According to ML-r²SCAN, AuGa₂ on AlN(101̄0) has an interface energy of 1.73 J/m².